Surrogate-model predictions

Task: estimate the surrogate DFT-r2SCAN result for diffusion of the Al<sub>Si</sub>-V<sub>Si</sub> complex in C54 TiSi<sub>2</sub> in Fddd.
Answer: migration barrier 1.13 eV

Q: What does surrogate DFT-HSE06 give for a defect pair of a fluorine dopant on a carbon site and a fluorine dopant on a carbon site in 4H-SiC?
A: The E<sub>bind</sub> (energy cost of separating the pair) for neutral pair from neutral constituents is 2.36 eV.

Q: What does ML-estimated DFT-HSE06 give for Ge on Ga's site next to interstitial Na in wurtzite GaN in P63mc?
A: The E<sub>bind</sub> (energy cost of separating the pair) for E<sub>F</sub> at the CBM is -0.36 eV.

Q: What does ML-predicted DFT-HSE06 give for Ga on In's site next to Mg on In's site in zinc-blende InP in F-43m?
A: The E<sub>bind</sub> (energy cost of separating the pair) for neutral pair from neutral constituents is -0.01 eV.